Keep in mind that the ML-estimated band gap energy of Rb2AgSbCl6 is 2.80 electron volts.